Rough figures, taken from calculations and perturbed at random

silicon, first-neighbour pair formed by one N atom in place of a host Si atom and an extra C atom between lattice sites | approximate HSE06 | stabilization energy of the pair in N_Si(+1) + C_i(0) → N_Si–C_i(+1): 3.79 eV
HfZrO4 (Pc), complex of substitutional C on the O site and Si occupying one Hf site at nearest-neighbour separation, an ordered alloy | approximate HSE06 (remark: the host may rearrange around C_O–Si_Hf(+6); C_O–Si_Hf(+6) may not be converged) | position of the +6/+4 level above the VBM: 2.57 eV
monoclinic HfO2, nearest-neighbor pair of a S_O substitution and a Ba_Hf substitution | approximate HSE06 (remark: Ba_Hf–S_O(+4) may not be converged; the host may rearrange around Ba_Hf(+1); a lower state of Ba_Hf(+1) may be missing; S_O(+8) may not be converged) | complex binding energy with E_F at the host's own trapped hole's level: 1.39 eV
wurtzite GaN (P63mc), F_N-Mg_Ga pair | approximate HSE06 | ε(+1/-1) − E_V: 3.04 eV
β-Ga2O3, one Si atom in place of a host Ga atom directly beside Si occupying one Ga site | approximate HSE06 | binding energy (positive if they attract) (Fermi level at the conduction band's bottom): -0.64 eV
4H-SiC, Ti_Si-V_C pair | approximate HSE06 | transition level above valence band (+1/0): 1.3 eV
In2O3, La_In with a neighbouring V_In [-3], bixbyite | approximate r2SCAN | kinetic barrier to long-range diffusion (in all three dimensions): 2.55 eV